Output of a DFT surrogate for real and hypothetical materials.

[ML-r²SCAN] Y12NbFe8As4P4 (space group Pmn21): bulk modulus = 91 GPa